Approximate values from a learned model for materials that may not exist:

Task: estimate the ML-r2SCAN+rVV10 result for amorphous TiO2-Nb2O5-La2O3 (19.5 mol% Nb2O5 and 14.8 mol% La2O3, balance TiO2) (remark: a learned potential made the glass).
Answer: density 4.79 g/cm³

Task: estimate the ML-r2SCAN result for Te4 V3 (space group P6_3/m).
Answer: mean linear thermal expansion at 300 K 14.9 ppm/K